Machine-learning estimates, not calculations

quartz (SiO2) (space group P3221), complex of bromine in place of one oxygen atom and gallium at a silicon site by ML-HSE06 (remark: shallow levels aren't counted) -> transition level above valence band (+2/+1) 0.19 eV
4H-SiC (space group P63mc), Li on the C sublattice immediately neighbouring a single N atom replacing C by ML-estimated HSE06 -> energy lowering upon pairing, Li_C(0) + N_C(+1) → Li_C–N_C(+1) 0.64 eV
monoclinic HfO2, nearest-neighbor pair of a Co interstitial and I on the O site by ML-predicted HSE06 -> binding energy (attraction positive) for I_O(+3) + Co_i(+3) → I_O–Co_i(+6) -1.41 eV
diamond cubic Si, substitutional F on the Si sublattice paired with a Pd atom occupying a Si site by ML-HSE06 -> binding energy of the complex formed via F_Si(+1) + Pd_Si(0) → F_Si–Pd_Si(+1) 2 eV
crystalline InGaZnO4, with Ga and Zn ordered in rows, Ti atom occupying a Ga site paired with W in place of one Zn atom by ML-HSE06 (remark: shallow levels aren't counted) -> transition level above valence band (+3/+2) 2.45 eV
beta-Ga2O3 (space group C2/m), P on the O sublattice next to In on the Ga sublattice by surrogate HSE06 -> neutral-state association energy -0.07 eV
HfZrO4 (space group Pc), Ba substituting for Zr paired with a Fe atom occupying a Hf site, an ordered alloy by estimated HSE06 (remark: shallow levels aren't counted) -> 0/-1 level, VBM-referenced 1.19 eV
wurtzite AlN, Sb substituting for Al beside a Nb atom occupying an Al site by ML-estimated HSE06 -> complex binding energy, Nb_Al(+1) + Sb_Al(+2) → Nb_Al–Sb_Al(+3) -0.83 eV
Y3Al5O12, Ge_int(+2), garnet by ML-predicted r2SCAN -> long-range migration barrier 0.99 eV
monoclinic ZrO2 (space group P21/c), complex of the Li-on-Zr substitution and substitutional Ba on the Zr site at nearest-neighbour separation by surrogate HSE06 (remark: shallow levels aren't counted) -> (-1/-3) level measured from the valence band maximum 1.92 eV
diamond-cubic Ge, interstitial Mn beside an extra, interstitial Li atom by ML-HSE06 (remark: shallow levels aren't counted) -> position of the +2/+1 level above the VBM 0.37 eV
bulk 2H-MoS2, Mg_Mo substitution paired with a vacancy on the S site by surrogate HSE06 -> binding energy of the complex formed via Mg_Mo(-2) + v_S(-1) → Mg_Mo–v_S(-3) 0.35 eV
wurtzite BeO, S at a site normally held by O next to one Cr atom in an interstitial position by estimated HSE06 -> binding energy for S_O(0) + Cr_i(+1) → S_O–Cr_i(+1) 0.61 eV
β-Si3N4, Cr at an interstitial site as a nearest neighbour of an extra H atom between lattice sites by ML-HSE06 -> fixed-charge binding energy for Cr_i(+1) + H_i(+1) → Cr_i–H_i(+2) -0.39 eV
cubic diamond (C), nearest-neighbor pair of substitutional Be on the C sublattice and Be on the C site by ML-estimated HSE06 (remark: shallow levels aren't counted) -> energy of the +1/0 transition above the valence band top 0.2 eV
α-quartz GeO2 (space group P3121), vacancy on the Ge sublattice immediately neighbouring Zr on the Ge sublattice by estimated HSE06 (remark: shallow levels aren't counted) -> ε(0/-1) above the valence band maximum 2.93 eV
zinc-blende ZnSe, Cu interstitial [+2] by ML-estimated r2SCAN -> migration barrier 0.34 eV
wurtzite ZnO, nearest-neighbour configuration of Ag occupying one Zn site and a single Ni interstitial by ML-HSE06 (remark: shallow levels aren't counted) -> energy of the +1/0 transition below the conduction band bottom 1.12 eV
Al2O3 (space group R-3c), Al-site Mn with an adjacent Al vacancy [-2], corundum by surrogate r2SCAN -> energy barrier for diffusion (excluding formation) 2.64 eV
anatase TiO2, substitutional Nb on the Ti site in the first coordination shell of the S-on-O substitution by ML-predicted HSE06 -> binding energy in the neutral charge state -0.12 eV
LiTaO3 (space group R3c), B migration by the interstitial mechanism, rhombohedral, charge +1 by ML-predicted HSE06 -> hopping barrier for long-range diffusion 1.28 eV
hexagonal La2O3 (space group P-3m1), complex of germanium in place of one lanthanum atom and magnesium on the lanthanum site by ML-estimated HSE06 -> binding energy (positive if they attract) (Fermi level at mid-gap) 0.4 eV
CaF2 (space group Fm-3m), +2 state of interstitial Te atoms, fluorite-type by ML-estimated r2SCAN -> diffusion barrier 1.72 eV
h-BN (space group P63/mmc), V_B-Li_i complex by ML-HSE06 (remark: shallow levels aren't counted) -> ε(0/-1) above the valence band maximum 1.45 eV
tetragonal SrTiO3, Re on the Ti sublattice as a nearest neighbour of the Mg_Sr substitutional defect by ML-predicted HSE06 (remark: shallow levels aren't counted) -> transition level above valence band (+3/+2) 2.17 eV
rhombohedral LaAlO3, Hf at a site normally held by Al and the Cl_i defect side by side by ML-HSE06 -> binding energy (positive if they attract) (Fermi level at mid-gap) 0.32 eV
wurtzite GaN, vacancy left by a missing N atom as a nearest neighbour of an interstitial Be atom by surrogate HSE06 -> neutral-state association energy 2.69 eV
rutile SnO2, O on Sn's site next to P on O's site by ML-predicted HSE06 -> binding energy of the pair in charge state 0 3.61 eV
ceria (CeO2) (space group Fm-3m), Na interstitial beside substitutional Nb on the Ce sublattice by ML-HSE06 (remark: shallow levels aren't counted) -> transition level above valence band (+3/+2) 0.36 eV